crystal  symmetry  functional  maximum longitudinal piezoelectric voltage coefficient [mV m/N]
SnH5C2VO3  Cc, #9  ML-r2SCAN+rVV10 and r2SCAN  265
Ag2 Ba1 S3 Se1 Si1  P1, #1  ML-r2SCAN  52
Hg1 K6 Te4  P63mc, #186  ML-r2SCAN+rVV10 and HSE06  385
Be2 Cd1 Te3  Cc, #9  ML-r2SCAN  14
Al9 Ga4 In3 N16  P1, #1  ML-r2SCAN  34
Tl6BaSe4  P63mc  ML-r2SCAN+rVV10 and HSE06  101
B1 Cs1 Ge1 O4  I-4, #82  ML-r2SCAN  31
Hf1 Hg1 O8 V2  I-4m2, #119  ML-r2SCAN  8
Cr1 F5 Ni1 S1  P1, #1  ML-r2SCAN+U and HSE06  136
Ge1 S1  Cmc21, #36  ML-r2SCAN+rVV10 and r2SCAN  189
Ca1 Mg3 O12 Zr4  R32, #155  ML-r2SCAN  10
Ga5 Ir5 Ta4  I-4, #82  ML-r2SCAN  8